Crystal; Space group; Case; Functional; Remark; Result
Ru(0001) on BaO(001); -; -; ML-r²SCAN+rVV10 with HSE06 band edges; -; n-type SBH 1.53 eV
K2WO4 (potassium tungstate); Fd-3m, no. 227; -; ML-G0W0 with spin-orbit coupling; -; estimated energy band gap 7.93 eV
(10-10) Ru3Si surface; P63/mmc, no. 194; -; an ML model of the study of adsorption in HSE06+D4 (starting from r²SCAN's structures); -; HSE06-D4 adsorption energy of CO -2.01 eV
amorphous Al67La14Ge13Sc6 oxide; -; -; ML-r²SCAN+rVV10; a learned potential made the glass; Young's modulus (Y) 121 GPa
CsBaCaI2BrCl2; Pmm2; -; ML-r²SCAN+rVV10; -; hole mass 2.27 m0
ZnMn3O(PO4)3; P21/m, no. 11; -; ML-r²SCAN+U; -; K_0 91 GPa
YPtZnAl2; I4mm; -; ML-r²SCAN; -; modulus of elasticity in shear 42.3 GPa
Th2PbC; P63/mmc; -; ML-r²SCAN; -; formation enthalpy -0.51 eV/atom
LiNbSeS; Pnma, no. 62; -; ML-r²SCAN; -; hole mass 0.65 m0
(103) Ba3SbP surface; Pnma, no. 62; from the bulk band edges; ML-r²SCAN+rVV10; -; valence band maximum below the vacuum level 2.67 eV
NbVO5; P4/nmm; -; ML-HSE; -; optical permittivity ε_opt 4.52
Sc4RuRh3; C2/m; -; ML-r²SCAN; -; bare plasma frequency ω_pl 4.60 eV